Estimates, from a fitted model

For each compound: ML-estimated high-frequency dielectric constant; ML-estimated coefficient of thermal conductivity [W/(m K)]
ZrBr₀.₂Cl₀.₈O₀.₄₃ 7.8, 2.02
Yb₂CuO₄ 5.5, 4.98
AgCu₂AsO₄ 4.96, 1.46
KNbO₂ 7.4, 9.6
Br₆DyP 4.05, 0.75
RbAl₃ 16.6, 9.6
Na₀.₆Li₀.₄Br 2.76, 1.23
Cs2LiMn2F7 2.20, 1.25
SbF₅ 2.03, 2.57
P₀.₀₅As₀.₉₅F₅ 1.79, 1.67
La0.91Ce0.09N3O9 2.68, 1.80
Mg₀.₉₈Fe₀.₀₂O 2.97, 24.6
Y₂Se₃O₉ 3.31, 2.18
Gd₂NiO₄ 4.75, 2.97
K4H2P4O13 2.25, 1.41
Pd₃(LaO₃)₄ 6.6, 3.47
Na₀.₉₇Li₀.₀₃ZnF₃ 2.01, 3.05
AgNb₀.₂₄N₀.₇₆O₃ 3.62, 0.63
TlAlS₂ (C2/c, no. 15) 5.8, 1.14
As₂P₄S₁₃ 5.5, 2.17
Fe₀.₈₆₄₈Al₀.₀₅₅₂O 6.2, 4.34
Na0.5K0.5Cl 2.30, 3.85
Pb₀.₂₇Sn₀.₇₃Te 44.3, 2.08
SiAg₄I₂O₁₁ 4.07, 0.95
Eu₀.₈₅₅Ba₀.₀₉₅Zn₂P₂ 11.1, 2.98
MnICl5 3.86, 0.88
Ti₁.₈₈V₀.₁₂O₃ 7.8, 4.55
AsCl₅ 3.38, 1.33
Nd3Al3Pb3SO15 3.93, 1.44
YZn₃P₃ 11.3, 4.01
BaV₂PtO₈ (C2/m, no. 12) 4.50, 2.65